Estimated by a model fitted to DFT

h-BN (No. 194), Ga_B–O_N center by ML-HSE06 (remark: shallow levels aren't counted) -> (0/−1) charge transition level above the VBM 3.82 eV
AlN, Ca_Al–Cd_Al center by ML-HSE06 (remark: shallow levels aren't counted) -> (−1/−2) charge transition level above the VBM 1.86 eV
CdTe (F-43m), Mo migration by the vacancy mechanism, zinc-blende, on Cd's site, paired with a vacancy of Cd, charge -2 by surrogate HSE06 -> migration barrier 1.54 eV
sapphire (Al2O3), Fe_Al–Zn_Al center by estimated HSE06 -> binding energy for Fe_Al⁻¹ + Zn_Al⁻¹ → (Fe_Al-Zn_Al)⁻² (positive = bound) -0.4 eV
3C-SiC (F-43m), Cl on Si's site next to Sn on C's site by ML-estimated HSE06 (remark: shallow levels aren't counted) -> (0/−1) charge transition level below the CBM 0.02 eV
rhombohedral perovskite LaAlO3, Ti_Al–C_i center by ML-HSE06 -> binding energy for Ti_Al⁺¹ + C_i⁺⁴ → (Ti_Al-C_i)⁺⁵ (positive = bound) -0.47 eV
cubic diamond (C), B_C–Be_i center by ML-estimated HSE06 -> binding energy for B_C⁻¹ + Be_i⁰ → (B_C-Be_i)⁻¹ (positive = bound) 0.01 eV
α-quartz SiO2, N_O–Na_Si center by estimated HSE06 -> binding energy for N_O⁻¹ + Na_Si⁻³ → (N_O-Na_Si)⁻⁴ (positive = bound) -2.38 eV
monoclinic ZrO2 (No. 14), Sr_Zr–Cl_i center by ML-estimated HSE06 (remark: shallow levels aren't counted) -> (+1/−1) charge transition level above the VBM 1.28 eV
monoclinic HfO2 (P21/c), Lu on Hf's site next to interstitial N by ML-predicted HSE06 -> binding energy for neutral pair from neutral constituents (positive = bound) 2.58 eV
BeO (No. 186), migration of the As interstitial, wurtzite, net charge +5 by surrogate HSE06 -> migration barrier 3.47 eV
tetragonal SrTiO3 (I4/mcm), Sc on Ti's site next to Se on O's site by estimated HSE06 -> binding energy for Sc_Ti⁻¹ + Se_O⁰ → (Sc_Ti-Se_O)⁻¹ (positive = bound) -0.14 eV
HfZrO4 (No. 7), Ca_Hf–Y_Hf center, an ordered alloy by ML-estimated HSE06 -> binding energy for Ca_Hf⁰ + Y_Hf⁻¹ → (Ca_Hf-Y_Hf)⁻¹ (positive = bound) 0.3 eV
Ge, Sn_Ge–Fe_i center by surrogate HSE06 -> binding energy for Sn_Ge⁰ + Fe_i⁺¹ → (Sn_Ge-Fe_i)⁺¹ (positive = bound) 0.04 eV
YOF (No. 166), migration of the Cr interstitial, rhombohedral, singly positive by ML-estimated r²SCAN -> migration barrier 1.99 eV
InP, C_i–C_i center by ML-estimated HSE06 (remark: shallow levels aren't counted) -> (+2/+1) charge transition level above the VBM 0.25 eV
beta-Ga2O3, Ca_Ga–V_Ga center by surrogate HSE06 (remark: shallow levels aren't counted) -> (+1/0) charge transition level above the VBM 1.33 eV
ZnSe, migration of the Ti interstitial, singly positive by surrogate r²SCAN -> migration barrier 1.27 eV
anatase TiO2 (I41/amd), Ga on Ti's site next to Sc on Ti's site by ML-estimated HSE06 -> binding energy for Fermi level at the conduction band minimum (positive = bound) -0.1 eV
GaN, Co_i–O_i center by estimated HSE06 -> binding energy for neutral pair from neutral constituents (positive = bound) 1.89 eV
AlAs, W_Al–V_As center by estimated HSE06 (remark: shallow levels aren't counted) -> (+3/+2) charge transition level below the CBM 2.01 eV
GaSb, C_Sb–In_Ga center by surrogate HSE06 -> binding energy for C_Sb⁻¹ + In_Ga⁰ → (C_Sb-In_Ga)⁻¹ (positive = bound) 0.18 eV
GaP, V_Ga–Ni_i center by ML-predicted HSE06 -> binding energy for V_Ga⁻¹ + Ni_i⁰ → (V_Ga-Ni_i)⁻¹ (positive = bound) 2.15 eV
hafnon (HfSiO4), As_Si–Fe_Hf center by ML-predicted HSE06 -> binding energy for Fermi level at the conduction band minimum (positive = bound) -1.4 eV
ceria (CeO2) (No. 225), Ta_Ce–Ni_i center by ML-estimated HSE06 (remark: shallow levels aren't counted) -> (0/−1) charge transition level below the CBM 0.17 eV
InGaZnO4 (No. 10), Si_Ga–Ta_Ga center, an ordered alloy by surrogate HSE06 -> binding energy for Si_Ga⁺¹ + Ta_Ga⁺² → (Si_Ga-Ta_Ga)⁺³ (positive = bound) -0.41 eV
α-SnO, Mo_Sn–Nb_Sn center by ML-predicted HSE06 (remark: shallow levels aren't counted) -> (+2/+1) charge transition level above the VBM 0.25 eV
cubic In2O3, Be_In–Cu_i center by estimated HSE06 -> binding energy for neutral pair from neutral constituents (positive = bound) 2.76 eV
cubic Sc2O3, Si_Sc–Li_i center by estimated HSE06 -> binding energy for neutral pair from neutral constituents (positive = bound) 1.75 eV
MgO, Li_Mg–Te_O center by ML-estimated HSE06 -> binding energy for Li_Mg⁺¹ + Te_O⁺⁴ → (Li_Mg-Te_O)⁺⁵ (positive = bound) 3.33 eV
rutile SnO2 (No. 136), V_Sn–Cr_i center by ML-estimated HSE06 (remark: shallow levels aren't counted) -> (−1/−2) charge transition level below the CBM 0.2 eV
zinc-blende SiGe, Ag_Si–Li_i center, an ordered alloy by ML-estimated HSE06 -> binding energy for Fermi level at the valence band maximum (positive = bound) 0.33 eV